Estimated by a model fitted to DFT

In(101)/NaCl(110) (rock salt type) was studied in ML-estimated r²SCAN+rVV10 (remark: this method failed a lab check: a work of adhesion's change between two substrates), where its work of separation equals 0.34 J m⁻².

Within ML-estimated r²SCAN+rVV10, Fm-3m LaTe(100) on F-43m CdTe(100) (remark: this method failed a lab check: work of separation) is found to have a work of separation of 1 J m⁻².

P63/mmc Cd(10-11) on P21/c Co2Al9(001) was studied in ML-estimated r²SCAN+rVV10, where its work of separation equals 1.91 J m⁻².

Within ML-estimated r²SCAN+rVV10, Cu2ZnGeSe4(101) (I-42m) on Si(111) (Fd-3m) is found to have a work of separation of 1.85 J m⁻².

Within ML-estimated r²SCAN+rVV10, Ga(010)/PbF2(110) (fluorite type) (remark: this method failed a lab check: a work of adhesion's change between two substrates) is found to have a work of separation of 0.55 J m⁻².

YRh2(100) (Fd-3m) on SrCN2(01-12) (R-3m) was studied in ML-estimated r²SCAN+rVV10 (remark: this method failed a lab check: work of separation), where its work of separation equals 1.3 J m⁻².

Within ML-estimated r²SCAN+rVV10, PdSi(101) (Pnma) on Sr4P2O(001) (I4/mmm) (remark: this method failed a lab check: work of separation) is found to have a work of separation of 1.27 J m⁻².

Within ML-estimated r²SCAN+rVV10, SrSn(010) (Cmcm) on ZrSiO4(110) (I4_1/amd) (remark: this method failed a lab check: work of separation) is found to have a work of separation of 0.91 J m⁻².

MoC(11-20) (P-6m2) on K(111) (Im-3m) was studied in ML-estimated r²SCAN+rVV10, where its work of separation equals 1.12 J m⁻².

Within ML-estimated r²SCAN+rVV10, AuZn(100) (Pm-3m) on RuAs2(101) (Pnnm) (remark: this method failed a lab check: work of separation) is found to have a work of separation of 2.35 J m⁻².

Within ML-estimated r²SCAN+rVV10, Sr(001)/Ga-terminated Ti2GaC(0001) (211 MAX type) (remark: this method has passed no lab check, and failed one on pairs that react) is found to have a work of separation of 1.62 J m⁻².

Mo2C(010) (Pbcn) on WC(11-20) (P-6m2) was studied in ML-estimated r²SCAN+rVV10, where its work of separation equals 5.66 J m⁻².

Within ML-estimated r²SCAN+rVV10, Mo(110)/PtCoO2(01−12) (delafossite type) (remark: this method has passed no lab check, and failed one on pairs that react) is found to have a work of separation of 3.93 J m⁻².

Fd-3m MgAl2O4(110) on P21/c LaTaO4(100) was studied in ML-estimated r²SCAN+rVV10, where its work of separation equals 1.51 J m⁻².

Nb5Te4(110) (I4/m) on HoHg(111) (Pm-3m) was studied in ML-estimated r²SCAN+rVV10, where its work of separation equals 1.49 J m⁻².

Within ML-estimated r²SCAN+rVV10, Pm-3m ScAl3(110) on Pca21 ZrO2(110) (remark: this method failed a lab check: work of separation) is found to have a work of separation of 1.79 J m⁻².